According to ML-r2SCAN+U, AgYbCo4O7 (space group Cc) has an energy difference from the first conduction band to the next with the same spin of 0.01 eV.